Neural-network predictions for possibly hypothetical materials.

We ran ML-r2SCAN+rVV10 with HSE06 band edges on the Zn (0001)/1L-SnS contact (remark: this method failed a lab check) and found that its n-type barrier height is 0.89 eV. We ran ML-DFT (r2SCAN) on a neutral In vacancy in In2Ni in Pnma (In-rich) and found that its E_f is 1.10 eV.